These calculated values have been blurred a little, so none is exact.

Evaluating the free energy change per solute atom on segregation from the bulk to grain boundaries for calcium in molybdenum at 550 K with approximate r2SCAN gives -1.7 eV.
The approximate HSE06 with spin–orbit coupling functional places the band offset CBM(ZnSe) − CBM(Ge$_{0.96875}$Sn$_{0.03125}$) for the Sn$_{0.03125}$Ge$_{0.96875}$/ZnSe heterojunction, (110) orientation, at the in-plane lattice constant of GaAs (remark: this method failed a lab check: barrier for electrons) at about 0.32 eV.
The approximate HSE06 data give the E(0/−) - E$_{VBM}$ for Al on Ge's site next to Y on Ge's site in α-quartz GeO2 (P3121) (remark: Al_Ge–Y_Ge can rearrange into a lower defect) as about 2.70 eV.
For the segregation energy from bulk Ge for O as an interstitial at the interface of Si0.5Ge0.5 on Ge(001) (0.78×10¹⁴ per cm²) (remark: the alloy is an ordered stand-in), the approximate r2SCAN value is -1.9 eV.
For the E$_{CBM}$ - E(0/−) of a gallium-vacancy complex (Ga$_\text{Ge}$–Vac$_\text{Ge}$) in diamond-cubic Ge, approximate HSE06 yields 0.5 eV.
The approximate r²SCAN+rVV10 with HSE06 band edges value of the band offset CBM(Bi$_{2}$TeO$_{5}$) − CBM(Rb$_{2}$Se) for Bi$_{2}$TeO$_{5}$(100) (Aem2) grown on Rb$_{2}$Se(110) (Fm-3m) is -0.71 eV.
For diffusion of titanium-site zirconium via titanium vacancies in hexagonal Ti (No. 194, hcp), we find the approximate r2SCAN dopant–vacancy binding energy (positive for a bound pair) to be 0.20 eV.
This section concerns a SnSe$_{2}$/HfNCl van der Waals heterostructure, whose band offset CBM(SnSe$_{2}$) − CBM(HfNCl) in approximate r²SCAN+rVV10 with HSE06 band edges is about -1.3 eV.
Here the E$_{bind}$ for neutral pair from neutral constituents (positive means attraction) for the complex formed by chlorine at the tellurium position and indium at the cadmium position (Cl$_\text{Te}$–In$_\text{Cd}$) in sphalerite-type CdTe is given by approximate HSE06 as about 0.5 eV.
For ZnGa$_{2}$O$_{4}$(100) (Fd-3m) with a LaS(100) (Fm-3m) overlayer (remark: this method failed a lab check: a barrier's change between two metals on one substrate), we find the approximate r²SCAN+rVV10 with HSE06 band edges p-SBH to be about 4.6 eV.
Property: E(2+/+) - E$_{VBM}$; system: a native nitrogen interstitial (N$_\text{i}$) in wurtzite AlN; approximate HSE06 value: about 0.3 eV.
Approximate HSE06 puts the E$_{bind}$ for neutral pair from neutral constituents (positive means attraction) for the complex formed by magnesium at the copper position and sodium at the copper position (Mg$_\text{Cu}$–Na$_\text{Cu}$) in cuprite (Cu$_{2}$O) (remark: the host may rearrange around Mg_Cu–Na_Cu(0)) at about 0.11 eV.
Going by approximate r²SCAN+rVV10 with HSE06 band edges, the band offset VBM(PtSe$_{2}$) − VBM(GeS) for GeS on PtSe2 (remark: this method failed a lab check: barrier for holes) should be about -0.2 eV.
